Estimates from a network trained on simulations for real and hypothetical materials.

Crystal & Space group & Case & Method & Remark & Result \\
\hline
O8Sn5Te & P21/c & - & ML-r²SCAN & - & hole mass 1.59 m_e \\
B6Ba7O18Zr & R-3 & point defect Pr_Zr & ML-HSE & further charges may be stable; 4f levels left out & transition level above valence band (0/-1) 0.66 eV \\
Ag2GeMgO4 & I-4 & point defect N_Ge & ML-HSE & further charges may be stable & transition level above valence band (0/-1) 1.79 eV \\
monolayer MoSe2 on Mo(111) & - & - & ML-r²SCAN+rVV10 & - & unrelaxed work of separation 1.67 J/m² \\
AlDyMgS5Zn & P21/m & (001) surface plane & ML-r²SCAN+rVV10 & 4f levels left out & ionization potential 6.57 eV \\
B4ReTc & Pmm2 & - & ML-r²SCAN & - & plasma frequency 4.29 eV \\
interface of In0.75Al0.25As with In0.125Ga0.875As0.3125Sb0.6875 on InAs0.9375Sb0.0625(110) & - & - & ML-HSE06+SOC & this method failed a lab check & hole barrier from the first layer into the second -0.58 eV \\
TiIr3–GaN(0001) interface & - & - & ML-r²SCAN with HSE06 band edges & this method failed a lab check & electron barrier 1.17 eV \\
Co solute in Pt at 400 K & - & - & ML-r²SCAN & - & free energy of segregation to grain boundaries 0.04 eV \\
AlSi2As & R3m & - & ML-r²SCAN & without LO-TO splitting & highest zone-center phonon 473 cm-1 \\
GaNi4Ti & C2/m & - & ML-r²SCAN & - & plasma frequency 3.77 eV \\
PtSn2–diamond(111) interface & - & - & ML-r²SCAN with HSE06 band edges & this method failed a lab check & electron barrier 4.14 eV \\